compound	symmetry	functional	interband ε2 (1.5 eV)
Sm6AuSb	Fm-3m, #225	ML-r²SCAN	28.5